These calculated values have been blurred a little, so none is exact

Crystal, Case, Theory, Remark, E_C − ε(+5/+3) [eV]
bixbyite In2O3, N_O substitution beside a Hf_In substitution, approximate HSE06, Hf_In–N_O(+5) has rearranged away from the named sites; Hf_In–N_O(+5) may not be converged; Hf_In–N_O(+3) has rearranged away from the named sites, 1.94